Estimates, from a fitted model

For each compound: ML-estimated ΔH_f [eV atom⁻¹]; ML-estimated thermal conductivity k [W/(m K)]; ML-estimated incompressibility [GPa]
ScBr3 -2.0 1.70 15
CaPb3Br5Cl3 -1.4 0.370 26
CuAs2O6 -1.3 9.4 120
Al4Si3 -0.04 8.2 80
LaGe3 -0.58 18.0 67
F2W6 -0.38 16.3 280
Rb2SnBr5.85I0.15 -1.4 0.56 12
CaTl0.2Bi0.8 -0.8 6.7 38
Sr3CdOs3CO12 -1.9 1.73 110
GaO3H3 (P-1) -1.5 4.16 58
Rb2HfBr6 -1.9 0.60 14
NaAg2Se2 -0.49 1.42 42
monoclinic LuSbF8 (P2_1/m) -3.0 1.83 34
MnFeO2 -1.7 5.2 140
ScI3 -1.4 1.24 14
Nb2BiO6 -2.4 1.72 110